Values estimated by a neural network for possibly hypothetical materials.

Compound & Symmetry & Theory & Remark & Estimated bandgap energy [eV] \\
\hline
trigonal NaTb(SO4)2·H2O & P3121 & ML-DFT-HSE06 & 4f levels left out & 7.78 \\
monoclinic CrTe3 & C2/m & ML-DFT-HSE06 & - & 0.00 \\
triclinic ThMo6Se2S6 & P-1 & ML-DD-r²SCANH with spin-orbit coupling & - & 1.26 \\
monoclinic Nb4OTe9I4 & C2/c & ML-DFT-HSE06 & - & 1.14 \\
orthorhombic BiTaO4 & Cmc21 & ML-DD-r²SCANH with spin-orbit coupling & - & 4.43 \\
triclinic Cs3La2BeIn2AuS8 & P1 & ML-DFT-HSE06 & - & 2.80 \\
monoclinic Ca7MgCd2O10 & Cm & ML-DFT-HSE06 & - & 4.11 \\
orthorhombic MnNi3SbO6 & Fdd2 & ML-DFT-HSE06 & - & 2.13 \\